{"formula": "PbHf0.25Ti0.75O3/NaSbO3 on SrTiO3(001)", "xc": "an ML model of a dielectric-dependent hybrid + SOC", "remark": "this method failed a lab check", "valence-band offset (PbHf₀.₂₅Ti₀.₇₅O₃ minus NaSbO₃) [eV]": 1.93}
{"formula": "β-Al0.25Ga1.75O3/β-BGaO3 on β-In0.25Ga1.75O3(010)", "xc": "an ML model of a dielectric-dependent hybrid + SOC", "remark": "this method failed a lab check", "valence-band offset (β-Al₀.₂₅Ga₁.₇₅O₃ minus β-BGaO₃) [eV]": -0.07}
{"formula": "interface of β-AlGaO₃ with β-Ga₂O₃, (−201) orientation, at the in-plane lattice constant of β-AlIn₀.₂₅Ga₀.₇₅O₃", "xc": "an ML model of a dielectric-dependent hybrid + SOC", "remark": "this method failed a lab check", "valence-band offset (β-AlGaO₃ minus β-Ga₂O₃) [eV]": -0.19}
{"formula": "Y0.5Bi0.5InO3/Ba0.5Sr0.5TiO3 on SrTiO3(001)", "xc": "an ML model of a dielectric-dependent hybrid + SOC", "remark": "this method failed a lab check", "valence-band offset (Y₀.₅Bi₀.₅InO₃ minus Ba₀.₅Sr₀.₅TiO₃) [eV]": 0.67}